Machine-learning estimates (not first-principles results):

[ML-r2SCAN] NaTaNb12O33 in Amm2: largest thickness coupling k2 = 1.91 %
[ML-r2SCAN] Pb4GeF10 in R-3m: electron mass (in the ab plane) = 0.95 m_e
[ML-r2SCAN+rVV10 shifted to the HSE06 gap] C6H24Br2N4O2 in P2_1/c: predicted onset above band gap = 0.126 eV
[ML-r2SCAN] Zn2CoNi2B3Pt4 in R-3m: elastic constant (C12) = 176 GPa